Rough figures, taken from calculations and perturbed at random

{"compound": "baddeleyite (ZrO2)", "system": "Nb on Zr's site next to interstitial F", "method": "approximate HSE06", "remark": "Nb_Zr–F_i can rearrange into a lower defect", "transition level above valence band (0/-1) [eV]": 4.02}
{"compound": "monoclinic Ga2O3", "system": "Zn at a site normally held by Ga as a nearest neighbour of the N-on-O substitution", "method": "approximate HSE06", "remark": "the host may rearrange around N_O–Zn_Ga(+4)", "transition level above valence band (+4/+3) [eV]": 1.2}
{"compound": "wurtzite AlN", "system": "Sc atom occupying an Al site beside B substituting for Al", "method": "approximate HSE06", "transition level for 0/-1 relative to the VBM [eV]": 5.23}